Estimated by a model fitted to DFT

ML-predicted r2SCAN+rVV10 run on tetragonal KrF2(101) on rhombohedral NaErS2(0001) finished: work of separation = 0.66 J/m²
ML-predicted r2SCAN+rVV10 run on CaO(110)–La(001) interface (remark: this method failed a lab check: a work of adhesion's change between two substrates) finished: work of separation = 1.56 J/m²
ML-predicted r2SCAN+rVV10 run on Pt(001) on Ta3N5(011) (pseudobrookite structure) (remark: this method failed its lab check) finished: work of separation = 2.33 J/m²
ML-predicted r2SCAN+rVV10 run on β-gallia-structured Ga2O3(010)–TiAl(101) interface (remark: this method failed a lab check: a work of adhesion's change between two substrates) finished: work of separation = 3.07 J/m²